A fitted model's guesses for real and hypothetical materials:

Sn₅YLa₄ (space group I4/mmm)
functional: ML-r²SCAN+rVV10
energy of the lowest plasmon mode: 12.6 eV

RhCo₂Y₆ (space group P-31m)
functional: ML-r²SCAN+rVV10
energy of the lowest plasmon mode: 11.7 eV

Pt₂IrNi₂Cu₅La₂ (space group C2/c)
functional: ML-DFT-r2SCAN
energy of the lowest plasmon mode: 11.4 eV

CaSr2Ag2Al7 (space group R-3m)
functional: ML-DFT-r2SCAN
energy of the lowest plasmon mode: 12.4 eV

Zr₅AlS₈ (space group C2/m)
functional: ML-DFT-r2SCAN
energy of the lowest plasmon mode: 19.9 eV

Ga₁₆Pd₃Y₄ (space group P4/mmm)
functional: ML-DFT-r2SCAN
energy of the lowest plasmon mode: 14.3 eV

Hf2CuAu (space group P4mm)
functional: ML-DFT-r2SCAN
energy of the lowest plasmon mode: 14.0 eV

Pt₄Ni₄TmY₇C₄ (space group R-3m)
functional: ML-DFT-r2SCAN
energy of the lowest plasmon mode: 12.9 eV